Approximate values from a learned model for real and hypothetical materials

We ran ML-r²SCAN+rVV10 with HSE06 band edges on P42/mnm MoO2(100) on P3121 Se(10-10) (remark: this method failed a lab check) and found that its electron barrier is 1.34 eV. When Gd diffusing interstitially in orthorhombic Gd2WS6 (gadolinium tungsten sulfide) (P2_12_12_1, No. 19) (ion charge: 3, path: the easiest) is calculated with ML-HSE06 on a learned potential's paths, the migration barrier is 0.83 eV. We ran ML-r²SCAN+rVV10 on a Bi(0001)/Sr-ended SrVO3(001) (cubic perovskite structure) stack (remark: this method failed a lab check) and found that its work of separation is 0.57 J/m². When amorphous boron calcium zirconium oxide (Ca/(B+Ca+Zr) = 0.26, Zr/(B+Ca+Zr) = 0.22) is calculated with ML-r²SCAN+rVV10 (remark: a learned potential made the glass), the Young's modulus is 74 GPa. We ran ML-r2SCAN on rhombohedral Ti5BiCS2 (R-3m, No. 166) and found that its shear modulus is 63 GPa. We ran ML-r²SCAN+U on Li2Co3NbO8 (P63mc) and found that its bulk modulus is 171 GPa. We ran ML-HSE06 on ScTa3O9 (P1) and found that its estimated band gap is 4.55 eV. When orthorhombic Al4InGa3Cu4 intermetallic (Pnma, No. 62) is calculated with ML-r2SCAN, the energy of formation is -0.09 eV per atom. When the (20-1) facet of monoclinic Sr5FeMo4O15 (strontium iron molybdenum oxide) (C2/m, No. 12) is calculated with ML-r2SCAN, the work function is 3.11 eV. We ran ML-HSE06 on a learned potential's paths on O diffusing interstitially in tetragonal Bi2CaO4 (bismuth calcium oxide) (P4/ncc, No. 130) (ion charge: -2, path: the easiest) and found that its migration barrier is 0.76 eV. When an Ir(111)/NaCl(110) (rock salt structure) stack is calculated with ML-r²SCAN+rVV10 with HSE06 band edges, the electron barrier is 3.23 eV. When monoclinic Sr2PdTeO6 (C2/m, No. 12) is calculated with ML-r2SCAN (remark: without LO-TO splitting), the top optical phonon is 721 cm⁻¹.